Surrogate-model predictions

fcc Pt(110) grown on Ruddlesden-Popper Ca₃Ti₂O₇(100); estimated r²SCAN+rVV10 (remark: this method failed a lab check: work of separation); work of separation W_sep: 1.56 J/m^2
hcp Os(101̄1) grown on hexagonal Dy(101̄0); estimated r²SCAN+rVV10; work of separation W_sep: 4.21 J/m^2
α-Mg₃Sb₂(101̄1) grown on trigonal CaMg₂Bi₂(0001); estimated r²SCAN+rVV10; work of separation W_sep: 0.93 J/m^2
cubic Ti₂C(110) grown on hexagonal NbB₂(101̄1); estimated r²SCAN+rVV10; work of separation W_sep: 4.11 J/m^2
rhombohedral PtTe(0001) grown on monoclinic ZnSiO₃(110); estimated r²SCAN+rVV10 (remark: this method failed a lab check: work of separation); work of separation W_sep: 0.38 J/m^2
tetragonal Rb₂HgO₂(101) grown on tetragonal HfO₂(001); estimated r²SCAN+rVV10; work of separation W_sep: 0.26 J/m^2
trigonal BaZnO₂(0001) grown on SiC(111)A (F4̄3m); estimated r²SCAN+rVV10; work of separation W_sep: 3.2 J/m^2
P-6m2 TaN(10-11) on R-3m NaTmS2(10-14); estimated r²SCAN+rVV10 (remark: this method failed a lab check: work of separation); work of separation W_sep: 2.26 J/m^2
rhombohedral Ni₃C(011̄2) grown on cubic SrS(100); estimated r²SCAN+rVV10 (remark: this method failed a lab check: work of separation); work of separation W_sep: 1.5 J/m^2
orthorhombic Ag₃PS₄(010) grown on orthorhombic GeS(100); estimated r²SCAN+rVV10; work of separation W_sep: 0.37 J/m^2
6H SiC(101̄0) grown on rhombohedral NiCl₂(0001); estimated r²SCAN+rVV10; work of separation W_sep: 0.34 J/m^2
Pnma Ba3GeO(010) on I4/mmm Ba4As2O(001); estimated r²SCAN+rVV10; work of separation W_sep: 0.86 J/m^2
RuAl(110)–Ca-terminated CaTiO₃(010) (orthorhombic perovskite structure) interface; estimated r²SCAN+rVV10 (remark: this method failed a lab check: a work of adhesion's change between two substrates); work of separation W_sep: 1.08 J/m^2
Cmcm TiSi2(010) on Fm-3m ScN(100); estimated r²SCAN+rVV10 (remark: this method failed a lab check: work of separation); work of separation W_sep: 1.84 J/m^2
Cd(0001)–SiO₂(111) (α-cristobalite structure) interface; estimated r²SCAN+rVV10 (remark: this method failed a lab check: a work of adhesion's change between two substrates); work of separation W_sep: 0.38 J/m^2
rutile IrO₂(110) grown on hexagonal LiPd(101̄1); estimated r²SCAN+rVV10; work of separation W_sep: 2.61 J/m^2
hexagonal PtSb(101̄0) grown on tetragonal W₂B(001); estimated r²SCAN+rVV10; work of separation W_sep: 3.37 J/m^2
fluorite-type HgF₂(100) grown on tetragonal SrHCl(001); estimated r²SCAN+rVV10; work of separation W_sep: 1.11 J/m^2
Pm-3m ScPt3(100) on Fm-3m Co(111); estimated r²SCAN+rVV10; work of separation W_sep: 3.85 J/m^2
cubic YNiBi(110) grown on rhombohedral CsICl₂(011̄2); estimated r²SCAN+rVV10; work of separation W_sep: 1.63 J/m^2
Au(111)–Al₂O₃(011̄2) (corundum structure) interface; estimated r²SCAN+rVV10 (remark: this method failed a lab check: a work of adhesion's change between two substrates); work of separation W_sep: 0.85 J/m^2
tetragonal TiAl(110) grown on cubic Fe₃O₄(100); estimated r²SCAN+rVV10; work of separation W_sep: 3.39 J/m^2
hexagonal C(0001) grown on hexagonal Ti₅Si₃(0001); estimated r²SCAN+rVV10; work of separation W_sep: 1.51 J/m^2
α2-Ti₃Al(101̄0) grown on tetragonal Nb₅Te₄(110); estimated r²SCAN+rVV10; work of separation W_sep: 2.45 J/m^2
δ-Ni₂Si(100) grown on TaN(101̄0) (P6̄2m); estimated r²SCAN+rVV10; work of separation W_sep: 3.91 J/m^2
tetragonal Nb₅Te₄(110) grown on rhombohedral Y₂C(0001); estimated r²SCAN+rVV10; work of separation W_sep: 1.71 J/m^2
marcasite-type CuSe₂(101) grown on tetragonal CdZnTe₂(100) [zincblende (110)]; estimated r²SCAN+rVV10 (remark: this method failed a lab check: work of separation); work of separation W_sep: 0.35 J/m^2
P-31m Ta2N(10-10) on C2/m NbSb2(001); estimated r²SCAN+rVV10; work of separation W_sep: 3.48 J/m^2
tetragonal Y₂BiO₂(001) grown on L12 VIr₃(110); estimated r²SCAN+rVV10; work of separation W_sep: 3.2 J/m^2
tetragonal NbTe₄(100) grown on cubic HfC(100); estimated r²SCAN+rVV10; work of separation W_sep: 0.8 J/m^2
cubic TmMg(100) grown on tetragonal Sn(100); estimated r²SCAN+rVV10; work of separation W_sep: 2.46 J/m^2
L-Mg₂NF(001) grown on cubic Li₂AgSb(100); estimated r²SCAN+rVV10; work of separation W_sep: 0.94 J/m^2